Estimated by a model fitted to DFT

{"formula": "diamond cubic Si", "sg": "Fd-3m", "case": "Pd on Si's site next to interstitial Li", "xc": "ML-estimated HSE", "binding energy (positive if they attract) (Pd_Si(0) + Li_i(+1) → Pd_Si–Li_i(+1)) [eV]": 0.32}
{"formula": "wurtzite AlN", "case": "pair made of Sn incorporated on the Al sublattice and Cd incorporated on the Al sublattice (SnAl–CdAl)", "xc": "ML-HSE", "binding energy (positive if they attract) (Cd_Al(0) + Sn_Al(+1) → Cd_Al–Sn_Al(+1)) [eV]": 0.09}
{"formula": "bixbyite Y2O3", "case": "pair made of Ge incorporated on the Y sublattice and Fe incorporated on the Y sublattice (GeY–FeY)", "xc": "ML-HSE", "remark": "shallow levels aren't counted", "transition level above valence band (-3/-4) [eV]": 5.53}
{"formula": "rhombohedral LaAlO3", "case": "pair made of Li incorporated on the Al sublattice and Hf incorporated on the Al sublattice (LiAl–HfAl)", "xc": "surrogate HSE", "binding energy (positive if they attract) (Hf_Al(+1) + Li_Al(+2) → Hf_Al–Li_Al(+3)) [eV]": -0.08}
{"formula": "anatase TiO2", "case": "Au diffusing interstitially, q = +2", "xc": "estimated r²SCAN", "migration barrier [eV]": 1.25}
{"formula": "4H-SiC", "case": "pair made of F incorporated on the C sublattice and Au incorporated on the C sublattice (FC–AuC)", "xc": "ML-estimated HSE", "binding energy (positive if they attract) (between neutral defects) [eV]": 3.57}
{"formula": "Si3N4", "sg": "P63/m", "case": "S migration by the interstitial mechanism, β-phase, charge +2", "xc": "estimated r²SCAN", "migration barrier [eV]": 0.62}
{"formula": "sphalerite ZnTe", "case": "pair made of a Cu interstitial defect and C incorporated on the Te sublattice (Cu_i–C_Te)", "xc": "ML-HSE", "binding energy (positive if they attract) (Fermi level at the valence band's top) [eV]": 0.58}